At the ML-r2SCAN level, Pd3IrAl (P212121) shows a predicted E_g of 0.00 eV.

At the ML-r2SCAN+rVV10 level, the titanium gallium carbide Ti4GaC2 (P63/mmc) shows a predicted E_g of 0.00 eV.